{"formula": "tetragonal strontium molybdate (001)/hexagonal Al5C3N (0001)", "xc": "ML-r2SCAN+rVV10 with HSE06 band edges", "Ev(SrMoO4) - Ev(Al5C3N) [eV]": -3.8}
{"formula": "La2Cu2Sn(310) surface", "sg": "P4/mbm, #127", "xc": "ML-r2SCAN+rVV10", "work function [eV]": 3.3}
{"formula": "Ti2Fe3Sb", "sg": "Cm, #8", "xc": "ML-r2SCAN", "modulus of elasticity in shear [GPa]": 66}
{"formula": "K4MgTi2As5", "sg": "P-1, #2", "xc": "ML-r2SCAN", "mean linear CTE at room temperature [×10⁻⁶ K⁻¹]": 20}
{"formula": "amorphous tellurium yttrium silicon oxynitride (Te0.57Y0.29Si0.14O1.304N0.368)", "xc": "ML-r2SCAN+rVV10", "remark": "a learned potential made the glass", "dens. [g/cc]": 5.2}
{"formula": "tetragonal lead titanate (100)/orthorhombic indium monosulfide (100) interface, fit 3", "xc": "ML-r2SCAN+rVV10", "remark": "this method failed a lab check", "work of separation per unit area [J/m2]": 0.4}
{"formula": "Th6Cd23", "sg": "Fm-3m", "xc": "ML-r2SCAN, quasi-harmonic to first order", "direction-averaged linear expansion coefficient αL(300 K) computed with the r2SCAN functional [×10⁻⁶ K⁻¹]": 18}
{"formula": "lutetium(III) phosphate", "sg": "Cmcm, #63", "xc": "ML-r2SCAN", "static relative permittivity": 9}
{"formula": "YbGaO3(10-10) surface", "sg": "P63cm, #185", "case": "from the bulk band edges", "xc": "ML-r2SCAN", "ionization energy [eV]": 5.6}
{"formula": "Mg3MoN4", "sg": "Pbca, #61", "xc": "ML-HSE06", "high-frequency relative permittivity": 4.7}
{"formula": "amorphous silicon calcium boron oxynitride (Si0.83Ca0.09B0.08O0.325N1.03)", "xc": "ML-r2SCAN", "remark": "a learned potential made the glass", "ε(0)": 8}
{"formula": "Ca3SrSc2As2O12", "sg": "P42/mcm", "xc": "ML-r2SCAN", "high-frequency relative permittivity": 4.0}
{"formula": "crystalline TiCu in contact with a-HfO2", "xc": "ML-r2SCAN", "remark": "a learned potential made the glass", "work of separation with slabs frozen at the interface geometry [J/m2]": 3.7}
{"formula": "KNiAu2(001) surface", "sg": "Cmcm, #63", "xc": "ML-r2SCAN+rVV10", "work function [eV]": 3.2}
{"formula": "amorphous SiO2/HfO2 with a mixed-oxide dipole layer (75% Ga, 25% V)", "xc": "ML-r2SCAN", "remark": "a learned potential made the glass; this method failed a lab check; the HfO2 is largely crystalline", "ΔVt [V]": 0.08}
{"formula": "La3Cu3Bi4", "sg": "I-43d", "case": "interstitial Al", "xc": "an ML model of the study of a defect (r2SCAN+rVV10, against HSE06's band edges)", "remark": "further charges may be stable", "ΔEf of the defect at midgap under optimal growth conditions for its formation [eV]": 3.8}
{"formula": "Ca2Hg3CdO6", "sg": "P63/mcm, #193", "xc": "ML-HSE06", "estimated bandgap [eV]": 3.0}
{"formula": "β-Ga1.25Al0.75O3/β-Al1.25In0.5Ga0.25O3 (substrate: β-Al0.25Ga1.75O3(001))", "xc": "an ML model of a dielectric-dependent hybrid + SOC", "remark": "this method failed a lab check", "Ev(β-Al0.75Ga1.25O3) - Ev(β-Al1.25In0.5Ga0.25O3) [eV]": 0.0}
{"formula": "Ga0.4375In0.5625As/In0.25Al0.25Ga0.5As (substrate: InP(001))", "xc": "ML-HSE06 + SOC", "remark": "this method failed a lab check", "Ec(In0.25Al0.25Ga0.5As) - Ec(In0.5625Ga0.4375As) [eV]": 0.4}
{"formula": "Ho2ScVSb2O12", "sg": "P-1, #2", "xc": "ML-r2SCAN", "high-frequency relative permittivity": 4.5}
{"formula": "Zr4TiC4", "sg": "I4/m", "case": "(321) surface", "xc": "ML-r2SCAN", "work function [eV]": 3.3}
{"formula": "titanium nitride (001)/hafnium germanate (001) stack", "xc": "ML-r2SCAN+rVV10 with HSE06 band edges", "n-type barrier height [eV]": 1.3}
{"formula": "Ca2HfO4", "sg": "Pbam, #55", "case": "Ti substitutional on Hf", "xc": "ML-r2SCAN with HSE06 band edges", "remark": "further charges may be stable", "acceptor ionization energy (0/1-) [eV]": 4.3}
{"formula": "Ga0.5In0.5As/Al0.5Ga0.5As0.3125Sb0.6875 (substrate: InP(001))", "xc": "ML-HSE06 + SOC", "remark": "this method failed a lab check", "Ev(In0.5Ga0.5As) - Ev(Al0.5Ga0.5As0.3125Sb0.6875) [eV]": -0.4}